Machine-learning estimates, not calculations

estimated r2SCAN+rVV10 run on P3̄m1 Ti₂O(0001) on a Cmcm CaPtO₃(110) substrate (remark: this method failed a lab check: work of separation) finished: ideal work of separation (W_sep) = 7.7 J/m²
estimated r2SCAN+rVV10 run on P6₃/mcm Mn₅Ge₃(101̄0) on a P6/mmm VB₂(101̄1) substrate finished: ideal work of separation (W_sep) = 2.7 J/m²